Estimated by a model fitted to DFT

Fm3̄m ScN (100) covered by Fm3̄m TmN (100) was studied in estimated r2SCAN+rVV10, where its interface separation energy equals 0.87 J/m^2.

P4/mbm Hf3Si2(100) on Fm-3m Al(110) was studied in estimated r2SCAN+rVV10, where its interface separation energy equals 3.25 J/m^2.